- Ba$_{4}$Lu$_{6}$O$_{13}$ [Iba2], $\mathrm{Ba_{i}}$ migration, ion charge: 2, path: the easiest: ML-r²SCAN on a learned potential's paths migration barrier 0.85 eV
- Ca$_{6}$BiIn$_{2}$ [P4$_{2}$/mnm], calcium vacancy diffusion, path: the easiest: ML-r²SCAN on a learned potential's paths migration barrier 0.47 eV
- InRhBr$_{6}$ [C2], indium vacancy diffusion, ion charge: 1, path: the easiest: ML-HSE06 on a learned potential's paths migration barrier 1.38 eV
- TcGe [Pnma], $\mathrm{Ge_{i}}$ migration, path: the easiest: ML-r²SCAN on a learned potential's paths migration barrier 0.43 eV
- Gd$_{3}$Nd$_{5}$O$_{12}$ [Ia$\bar{3}$d], $\mathrm{Gd_{i}}$ migration, ion charge: 3, path: the easiest: ML-HSE06 on a learned potential's paths migration barrier 1.63 eV
- HgO [P-4m2], O migration by the vacancy mechanism, path: the easiest: ML-r²SCAN+rVV10 on a learned potential's paths migration barrier 0.80 eV
- CaAs$_{2}$O$_{6}$ [C2/c], oxygen vacancy diffusion, ion charge: -2, path: the easiest: ML-HSE06 on a learned potential's paths migration barrier 0.64 eV
- Zr2Co3Ge [R-3m], Zr migration by the vacancy mechanism, path: the easiest: ML-r²SCAN on a learned potential's paths migration barrier 1.30 eV